SrCuSnF6 (space group P312) was studied in ML-r2SCAN meta-GGA, where its electron effective mass along the c axis equals 13.9 m0.
Within ML-r2SCAN meta-GGA, ScTa6InO18 (space group Pbcn) is found to have an electron effective mass along the c axis of 1.11 m0.
K2BeTe2 (potassium beryllium telluride) (space group Ibam, no. 72) was studied in ML-r²SCAN+rVV10, where its electron effective mass along the c axis equals 0.64 m0.
Within ML-r2SCAN meta-GGA, Ag2MnSiS4 (space group Cmmm) is found to have an electron effective mass along the c axis of 0.41 m0.
Within ML-r²SCAN+rVV10, Cs4Sc3YS8 (space group R-3m) is found to have an electron effective mass along the c axis of 0.66 m0.
InTl(SeH)2 (space group I4/m, no. 87) was studied in ML-r2SCAN meta-GGA, where its electron effective mass along the c axis equals 0.31 m0.
Within ML-r2SCAN meta-GGA, Tl3Hg2Cl2F5 (space group I4/mmm, no. 139) is found to have an electron effective mass along the c axis of 0.62 m0.
Bi2SeO6 (space group Pnnm, no. 58) was studied in ML-r2SCAN meta-GGA, where its electron effective mass along the c axis equals 0.58 m0.
Sr3CdSi2O8 (space group P-1, no. 2) was studied in ML-r2SCAN meta-GGA, where its electron effective mass along the c axis equals 0.47 m0.
Cs6Lu2Ta3S3Br21 (space group Pbcn, no. 60) was studied in ML-r²SCAN+rVV10, where its electron effective mass along the c axis equals 5.3 m0.
Within ML-r2SCAN meta-GGA, Sr2Y(BO3)2Cl (space group P2_1/m, no. 11) is found to have an electron effective mass along the c axis of 0.63 m0.
strontium tantalum oxynitride (SrTaO2N) (space group I4/mcm, no. 140) was studied in ML-r2SCAN meta-GGA, where its electron effective mass along the c axis equals 0.55 m0.
Within ML-r²SCAN+U, Na2BaFe(PO4)2 (space group P2_1, no. 4) is found to have an electron effective mass along the c axis of 12.0 m0.
Ba3GeF2 (space group Pmmm) was studied in ML-r²SCAN+rVV10, where its electron effective mass along the c axis equals 0.53 m0.
Cs2LiGa3F12 (cesium lithium gallium fluoride) (space group R-3m, no. 166) was studied in ML-r2SCAN meta-GGA, where its electron effective mass along the c axis equals 0.58 m0.
Within ML-r2SCAN meta-GGA, Sm2HfS5 (samarium hafnium sulfide) (space group Pnma, no. 62) is found to have an electron effective mass along the c axis of 0.81 m0.